According to ML-r2SCAN meta-GGA, the (111) surface of Pt has an E<sub>ad</sub> of H using r²SCAN of -0.58 eV.